Estimates for ideal, clean interfaces

Calculations on I41md TaP(001) on P63/mmc Zr2InN(0001) with ML-predicted r2SCAN+rVV10 yield an ideal work of separation (W_sep) of 4.45 J m⁻². Calculations on Pt2Si(100) [I4/mmm] on top of Ba2MgWO6(110) [Fm-3m] with ML-predicted r2SCAN+rVV10 (remark: this method failed a lab check: work of separation) yield an ideal work of separation (W_sep) of 1.37 J m⁻². With ML-predicted r2SCAN+rVV10, we obtain for Pb(001) on BaO(110) (rock salt structure) (remark: this method failed a lab check: a work of adhesion's change between two substrates) a separation work of 0.76 J m⁻². Calculations on TiSi(210) [Pnma] on top of Zr9S2(001) [I4_1/amd] with ML-predicted r2SCAN+rVV10 yield an ideal work of separation (W_sep) of 3.16 J m⁻². With ML-predicted r2SCAN+rVV10, we obtain for F-43m LuNiSb(110) on Fd-3m La2Zr2O7(110) an ideal work of separation (W_sep) of 0.96 J m⁻². Calculations on PrBr3(10-10) [P6_3/m] on top of Mg4Ta2O9(0001) [P-3c1] with ML-predicted r2SCAN+rVV10 yield an ideal work of separation (W_sep) of 0.36 J m⁻². Calculations on BaTiO3(110) [P4mm] on top of AlInP2(112) [P-4m2] [zincblende (110)] with ML-predicted r2SCAN+rVV10 yield an ideal work of separation (W_sep) of 1.51 J m⁻². With ML-predicted r2SCAN+rVV10, we obtain for Ag(110) [Fm-3m] on top of MnPd(001) [P4/mmm] an ideal work of separation (W_sep) of 2.52 J m⁻². Calculations on PdCoO2(0001) [R-3m] on top of InGaAs2(001) [P-4m2] [zincblende (100)] with ML-predicted r2SCAN+rVV10 (remark: this method failed a lab check: work of separation) yield an ideal work of separation (W_sep) of 2.98 J m⁻². Calculations on Ru(10-11) [P6_3/mmc] on top of Cr2O3(01-12) [R-3c] with ML-predicted r2SCAN+rVV10 (remark: this method failed a lab check: work of separation) yield an ideal work of separation (W_sep) of 2.23 J m⁻². With ML-predicted r2SCAN+rVV10, we obtain for CoF2(101) [P4_2/mnm] on top of GaN(111)B [F-43m] an ideal work of separation (W_sep) of 1.71 J m⁻². Calculations on Ni3Sn4(100) [C2/m] on top of YZn(100) [Pm-3m] with ML-predicted r2SCAN+rVV10 yield an ideal work of separation (W_sep) of 3.36 J m⁻².